Surrogate-model predictions

* R-3c Al2O3(0001) on I-42d AgInS2(110): surrogate r2SCAN+rVV10 interfacial work of separation 0.96 J/m²
* cubic LaS(100) on cubic LuS(100): surrogate r2SCAN+rVV10 interfacial work of separation 0.77 J/m²
* P63/mmc Pt2Si3(10-10) on Im-3m Na(110): surrogate r2SCAN+rVV10 interfacial work of separation 1.58 J/m²
* tetragonal CrO₂(100) on stannite Cu₂CdGeTe₄(110): surrogate r2SCAN+rVV10 (remark: this method failed a lab check: work of separation) interfacial work of separation 1 J/m²
* Pnma SrHfO3(001) on Fd-3m Ge(110): surrogate r2SCAN+rVV10 interfacial work of separation 1.37 J/m²
* Mo(110) bonded to rock salt-structured KCl(110): surrogate r2SCAN+rVV10 (remark: this method failed a lab check: a work of adhesion's change between two substrates) interfacial work of separation 0.6 J/m²
* orthorhombic Ru₂Si(001) on rhombohedral InSe(0001): surrogate r2SCAN+rVV10 (remark: this method failed a lab check: work of separation) interfacial work of separation 0.91 J/m²
* trigonal GeO₂(10-11) on rhombohedral AlF₃(11-20): surrogate r2SCAN+rVV10 interfacial work of separation 1.01 J/m²
* Li(110) bonded to rock salt-structured HfC(001): surrogate r2SCAN+rVV10 (remark: this method has passed no lab check, and failed one on pairs that react) interfacial work of separation 1.75 J/m²
* Pt3Sn(111) on NaF(001) (rock salt structure): surrogate r2SCAN+rVV10 (remark: this method failed a lab check: a work of adhesion's change between two substrates) interfacial work of separation 0.42 J/m²
* I4/mmm TiH2(101) on R-3c Al2O3(0001): surrogate r2SCAN+rVV10 (remark: this method failed a lab check: work of separation) interfacial work of separation 0.79 J/m²
* cubic GaP(110) on cubic ScF₃(110): surrogate r2SCAN+rVV10 interfacial work of separation 0.93 J/m²
* R-3m PtTe(0001) on Immm Nb3B4(001): surrogate r2SCAN+rVV10 interfacial work of separation 2.32 J/m²
* Cmcm TlI(001) on Pmc21 AlInN2(110) [wurtzite (10-10)]: surrogate r2SCAN+rVV10 interfacial work of separation 0.86 J/m²
* Pm-3n Nb3Au(100) on Pm-3n W(111): surrogate r2SCAN+rVV10 interfacial work of separation 5.57 J/m²
* antifluorite Rh₂P(111) on WC-type ZrTe(11-20): surrogate r2SCAN+rVV10 interfacial work of separation 2.28 J/m²
* rhombohedral PdCoO₂(0001) on rhombohedral LiCoO₂(0001): surrogate r2SCAN+rVV10 (remark: this method failed a lab check: work of separation) interfacial work of separation 2.15 J/m²
* orthorhombic CsPbBr₃(010) on tetragonal AgLaOS(001): surrogate r2SCAN+rVV10 interfacial work of separation 0.8 J/m²
* B2 TbMg(110) on tetragonal Sr₄As₂O(001): surrogate r2SCAN+rVV10 (remark: this method failed a lab check: work of separation) interfacial work of separation 0.76 J/m²
* hexagonal Ru(10-11) on rhombohedral Sb₂Te₂Se(0001): surrogate r2SCAN+rVV10 (remark: this method failed a lab check: work of separation) interfacial work of separation 2.14 J/m²
* α-Al(100) on WC-type ZrTe(11-20): surrogate r2SCAN+rVV10 interfacial work of separation 1.49 J/m²
* orthorhombic YSi(010) on β-TeO₃(0001): surrogate r2SCAN+rVV10 (remark: this method failed a lab check: work of separation) interfacial work of separation 5.04 J/m²
* Fm-3m SrF2(110) on P21/c LaTaO4(100): surrogate r2SCAN+rVV10 interfacial work of separation 1.65 J/m²
* tetragonal ZnF₂(100) on zircon-type ZrSiO₄(110): surrogate r2SCAN+rVV10 interfacial work of separation 1.98 J/m²
* hexagonal LaZn₅(11-21) on monoclinic MgWO₄(010): surrogate r2SCAN+rVV10 (remark: this method failed a lab check: work of separation) interfacial work of separation 0.88 J/m²
* B2 HoRh(110) on L12 VRh₃(110): surrogate r2SCAN+rVV10 interfacial work of separation 3.97 J/m²
* Pmmn Cu3Ge(001) on P21/c Co2Al9(101): surrogate r2SCAN+rVV10 interfacial work of separation 2.7 J/m²
* bcc Na(110) on orthorhombic Ca₃SiO(100): surrogate r2SCAN+rVV10 (remark: this method failed a lab check: work of separation) interfacial work of separation 0.54 J/m²
* orthorhombic PdSi(011) on rhombohedral Ni₃Se₂(10-11): surrogate r2SCAN+rVV10 interfacial work of separation 1.46 J/m²
* B₂₇-TiB(001) on tetragonal InBi(001): surrogate r2SCAN+rVV10 interfacial work of separation 2.04 J/m²
* tetragonal Fe₂B(001) on cubic LaZn(100): surrogate r2SCAN+rVV10 interfacial work of separation 3.59 J/m²
* hexagonal Zr₃Al₃C₅(0001) on bcc Mo(110): surrogate r2SCAN+rVV10 interfacial work of separation 3.31 J/m²